Estimates for ideal, clean interfaces

compound & functional & remark & W_sep [J m-2] \\
\hline
SiO2 (111) (α-cristobalite structure)–TiN (001) interface & ML-predicted r²SCAN+rVV10 & this method failed a lab check: a work of adhesion's change between two substrates & 1.52 \\
P-6m2 WN(10-12) on Pnma CoB(210) & ML-predicted r²SCAN+rVV10 & - & 4.93 \\
orthorhombic VB (001) on orthorhombic Nb2C (100) & ML-predicted r²SCAN+rVV10 & - & 3.91 \\
Fm-3m LaTe(100) on Fm-3m NiSi2(111) & ML-predicted r²SCAN+rVV10 & - & 1.81 \\